Formula, Symmetry, Theory, Unscreened Drude ħω_p [eV]
Nb₅AlP₂, "I4/mcm, no. 140", ML-r2SCAN, 3.91
AuSbAs, P213, ML-r2SCAN, 4.41
Zr₂Pd₃Si₄, "Cmce, no. 64", ML-r2SCAN, 2.92
Mn₄AuTeSe₂, "P2/m, no. 10", ML-r2SCAN, 2.20
TiCoSi3, C2, ML-r2SCAN, 2.79
Hf₆CoGe₂, "P6̄2m, no. 189", ML-r2SCAN, 3.70
IrZn₃, "Cmcm, no. 63", ML-r2SCAN, 5.06
Ta2Nb5Al5V3Pt5, P4mm, ML-r2SCAN, 2.76
RhPt₂, "Cmcm, no. 63", ML-r2SCAN, 7.14
SrAu₁₁Ga, "C2/m, no. 12", ML-r2SCAN, 5.06
Ag₄CoAu₃, "P4/mmm, no. 123", ML-r2SCAN, 6.08
YGeIn₆, "P4/mmm, no. 123", ML-r2SCAN, 6.19
Ca₃Ag₂Zn, "I4/mmm, no. 139", ML-r2SCAN, 5.81
NdRh₃B₂, "P6/mmm, no. 191", ML-r2SCAN, 4.79
Sc3Na4Si2, C2/m, ML-r2SCAN, 1.95
Zr4Pd2Ru, R-3m, ML-r2SCAN, 3.68